Provenance: each value below was estimated by a machine-learned model emulating the named method, and none was calculated or measured. Some random noise has been added.

The value we adopt for the ML-HSE06 hybrid DFT pair binding energy of the 1NN complex of the As-on-Mo substitution with the Sb_Mo substitutional defect in molybdenum ditelluride monolayer (remark: all defects neutral) is about 1.3 eV.
For a molybdenum interstitial paired with a lithium interstitial in 2H-WS2, the ML-HSE06 hybrid DFT pair binding energy (neutral defects, energy cost of separating the pair) is 0.77 eV.
When a defect pair of Hf-site Re and a H interstitial in HfZrO4 (No. 7, atomically ordered alloy) is treated with ML-HSE06 hybrid DFT, the complex binding energy for neutral defects (isolated defects minus complex) is 4.5 eV.
At the ML-HSE06 hybrid DFT level, the pair binding energy (positive = bound) for neutral pair from neutral constituents for an interstitial H atom neighboring an interstitial vanadium atom in cubic zinc telluride (F-43m, No. 216) is 2.3 eV.
Estimated binding energy of the complex for neutral defects (isolated defects minus complex) for a Cr atom occupying a Ga lattice site next to a Be atom occupying a Ga lattice site in gallium antimonide-I (ML-HSE06 hybrid DFT): 0.2 eV.
We report the ML-HSE06 hybrid DFT binding energy (neutral pair relative to its separate neutral parts, positive if bound) for the first-neighbour pair formed by the Se monovacancy and the Ag_W substitutional defect in tungsten diselenide monolayer as 1.9 eV.
Checked the ML-HSE06 hybrid DFT binding energy (positive if they attract) (between neutral defects) for the As_Zn-P_Se associate in zinc blende ZnSe and got 3.0 eV.
We report the ML-HSE06 hybrid DFT binding energy (positive if they attract) (between neutral defects) for a Zr dopant on an In site neighboring a F dopant on a P site in zinc-blende InP as 0.4 eV.
